Crystal  Symmetry  Case  Functional  VBM depth below vacuum [eV]
Ba2YTaO6  C2/m  (001) surface, from the bulk band edges  ML-HSE  4.08
ZnCd2Te2Se(310)  Cmc2_1  from the bulk band edges  ML-r2SCAN+rVV10  5.63